Estimates, from a fitted model

For each compound: ML-estimated lattice constant a [angstroms]; ML-estimated atomic volume [Å³]
GdTiGe₃ [P6₃/mmc, No. 194], 6.00 18.82
TbGd2IS4 [P4/mmm], 5.38 25.1
MgPtF₆ [R3̄, No. 148], 5.03 12.27
Cr₀.₂₁Ru₀.₇₉Te₂ [P4₂/mnm, No. 136], 7.4 23.2
BaOs2S2 [I4/mmm], 4.11 20.1
Cu₂IN [R3̄m, No. 166], 4.39 19.33
As₂CuLi₅ [P6₃/mmc, No. 194], 4.39 15.73